# Approximate values from a learned model for known or invented materials

Calculations on Zr2Se3 (space group Cc) with ML-HSE06 yield an estimated E_gap of 0.00 eV. Calculations on SrNaRhF6 (space group P312) with ML-HSE06 yield an estimated E_gap of 4.75 eV. With ML-HSE06, we obtain for Mg2Ga4Pb9O15 (space group C2/m) an estimated E_gap of 0.16 eV. With ML-GW (G₀W₀@r2SCAN), we obtain for C7H6O4 (space group P-1) an estimated E_gap of 5.13 eV. With ML-HSE06, we obtain for HfNbMnSi2 (space group I4mm) an estimated E_gap of 0.00 eV. Calculations on Ca5PtV12O36 (space group P-1) with ML-HSE06 yield an estimated E_gap of 2.24 eV. With ML-DD-RSH-CAM with spin-orbit coupling, we obtain for Rb3Mg8Hg4P9 (space group Pmn21) an estimated E_gap of 1.58 eV. Calculations on potassium tetrafluoroargentate(III) (KAgF4) (space group I4/mcm) with ML-GW (G₀W₀@HSE06) yield an estimated E_gap of 6.51 eV. With ML-HSE06, we obtain for K3Sr2Ce2Sb2As3 (space group P21) an estimated E_gap of 1.27 eV. With ML-DD-r2SCANH with spin-orbit coupling, we obtain for Na4P2PtS8 (space group Cmc21) an estimated E_gap of 3.50 eV. Calculations on Mn4Se3F2 (space group P-3m1) with ML-HSE06 yield an estimated E_gap of 2.16 eV. Calculations on Ca2Zr2O5Cl2 (space group I4/mmm) with ML-HSE06 yield an estimated E_gap of 5.43 eV.